Values estimated by a neural network for possibly hypothetical materials (not simulated directly)

Calculations on K₂NaNpO₄ in P2/m with ML-r2SCAN meta-GGA yield a conduction-band effective mass of 11.9 m_e.
With ML-r²SCAN+rVV10, we obtain for BaSr₃Ca₄I₄N₄ in P2₁/c a conduction-band effective mass of 0.64 m_e.
Calculations on Sr3Ca2(SbO4)3F in P1 with ML-r2SCAN meta-GGA yield a conduction-band effective mass of 0.49 m_e.
With ML-r2SCAN meta-GGA, we obtain for Na₃Sc(NO₂)₆ in R-3m a conduction-band effective mass of 6.7 m_e.
Calculations on AgH₁₀C₃N₁₇ in Pc with ML-r²SCAN+rVV10 yield a conduction-band effective mass of 9.7 m_e.
Calculations on Ca₉Si₅ in P6₃/m with ML-r2SCAN meta-GGA yield a conduction-band effective mass of 0.54 m_e.
With ML-r²SCAN+rVV10, we obtain for RuC₃O₃Br₂ in C2/m a conduction-band effective mass of 4.6 m_e.
With ML-r²SCAN+rVV10, we obtain for Cs2NaNpBr6 in Fm-3m a conduction-band effective mass of 13.7 m_e.
Calculations on ScSnMoO6 in P42nm with ML-r²SCAN+U yield a conduction-band effective mass of 4.4 m_e.
Calculations on MgMnScO₄ in Cm with ML-r²SCAN+U yield a conduction-band effective mass of 1.95 m_e.
Calculations on Cs₃FeCo₂Cl₉ in Fdd2 with ML-r²SCAN+U+rVV10 yield a conduction-band effective mass of 27.3 m_e.
With ML-r²SCAN+rVV10, we obtain for Hf₅H₈NbO₈PSr₂ in P-1 a conduction-band effective mass of 1.77 m_e.
With ML-r²SCAN+U, we obtain for KMo₂(PO₄)₃ in C2 a conduction-band effective mass of 8.8 m_e.
Calculations on LiGe₂N₃ in Cmc2₁ with ML-r²SCAN, without spin-orbit coupling, over all directions yield a conduction-band effective mass of 0.31 m_e.
With ML-r2SCAN meta-GGA, we obtain for Ba₅Ta₂O₉Cl₂ in P6₃/mmc a conduction-band effective mass of 0.94 m_e.
Calculations on BiOF in P2₁/c with ML-r²SCAN+rVV10 yield a conduction-band effective mass of 0.79 m_e.
Calculations on K₂Ni₃F₈ in C2/m with ML-r2SCAN meta-GGA yield a conduction-band effective mass of 15.1 m_e.
With ML-r²SCAN+rVV10, we obtain for C₈H₁₀KNO₆S in P-1 a conduction-band effective mass of 8.1 m_e.
Calculations on In₃RhF₆ in P4/mnc with ML-r²SCAN+U yield a conduction-band effective mass of 0.63 m_e.
With ML-r2SCAN meta-GGA, we obtain for LiAgPbF₆ in P4₂nm a conduction-band effective mass of 0.73 m_e.
Calculations on Ba₄MnTi₃(BO₃)₈ in P1 with ML-r2SCAN meta-GGA yield a conduction-band effective mass of 13.6 m_e.
With ML-r2SCAN meta-GGA, we obtain for Sr₃W₂O₉ in R-3c a conduction-band effective mass of 4.4 m_e.
With ML-r²SCAN+rVV10, we obtain for C₁₄H₁₇ClN₂ in P-1 a conduction-band effective mass of 6.2 m_e.
With ML-r²SCAN+rVV10, we obtain for ScRuSbF₆ in P3 a conduction-band effective mass of 3.0 m_e.